Properties predicted by machine learning (not first-principles results).

| Compound | Symmetry | Method | Elastic modulus [GPa] |
|---|---|---|---|
| Ga$_3$Na$_4$O$_8$ | C2, monoclinic | ML-r2SCAN+U | 71 |